This document contains no calculations or measurements, only machine-learned estimates of what each named method would give. Some random noise has been added.

The value we adopt for the ML-DFT (r2SCAN) best-site segregation energy of the NiGe/Si(110) interface with the Ta interstitial (remark: an idealized interface) is -2.5 eV.
For the interfacial segregation energy (energy at the preferred interface site, taking the semiconductor interior as zero) for Ge substituting for Si at the junction of WB and Si(001) (remark: an idealized interface), the ML-DFT (r2SCAN) value is 0.44 eV.
In this work, the segregation energy (dopant energy at the best interface site minus that inside the semiconductor) for interstitial Pt at the boundary between SiGe(001) and a film of Hf (remark: an idealized interface) at the ML-DFT (r2SCAN) level is -3.3 eV.
For the dopant segregation energy (positive if the dopant prefers the semiconductor interior to every interface site) of the B-on-Ge substitution in the interfacial region of Bi/Ge(111) (remark: an idealized interface), ML-DFT (r2SCAN) yields 0.1 eV.
Applied to a substitutional C atom at the plane of contact between ZrSi2 and Ge(111) (remark: an idealized interface), ML-DFT (r2SCAN) gives the minimum segregation energy (interface minus semiconductor interior, at the most favourable site) as -1.1 eV.
Estimated interfacial segregation energy (energy at the preferred interface site, taking the semiconductor interior as zero) for an interstitial Li atom sitting between the Li film and the SiGe(001) surface (remark: an idealized interface) (ML-DFT (r2SCAN)): -0.2 eV.
The entry for an interstitial C atom at the interface of SiGe(110) with an overlayer of Y3Si5 (remark: an idealized interface) records the ML-DFT (r2SCAN) interfacial segregation energy as about -1.63 eV.
We report the ML-DFT (r2SCAN) energy of segregation (dopant at the optimal interface site minus dopant in the semiconductor) for the Ru/Si(110) interface with the Pd_i defect (remark: an idealized interface) as -2.15 eV.
We report the ML-DFT (r2SCAN) interface segregation energy (lowest-energy interface site minus semiconductor bulk site) for Co at an interstitial site at the plane of contact between HfSi and Ge(110) (remark: an idealized interface) as about -2.7 eV.
Within ML-DFT (r2SCAN), the interfacial dopant segregation energy for a substitutional Ga atom sitting between the a-Zr0.9Y0.1O1.95 film and the Si(001) surface (remark: an idealized interface; a learned potential made the glass) comes to 0.36 eV.
When Ti2N (relaxed from COD 1100031) on Si(001) with the Zn interstitial at the interface (remark: an idealized interface) is treated with ML-DFT (r2SCAN), the bulk-to-interface transfer energy (dopant energy at the best interface site minus that in the semiconductor) is about -2.4 eV.
The entry for interstitial Co placed at the a-Al0.6Hf0.4O1.7-on-SiGe(001) interface (remark: an idealized interface; a learned potential made the glass) records the ML-DFT (r2SCAN) dopant segregation energy as -0.71 eV.
As for a single Al interstitial at the interface between Ca5Ge3 and SiGe(001) (remark: an idealized interface), the energy of segregation (dopant at the optimal interface site minus dopant in the semiconductor) with ML-DFT (r2SCAN) comes out at -1.8 eV.
The ML-DFT (r2SCAN) number for the segregation energy (energy change on moving the dopant from inside the semiconductor to its most stable interface site) of a single Na interstitial located at the Si(001)/HfGe boundary (remark: an idealized interface) is -2.30 eV.
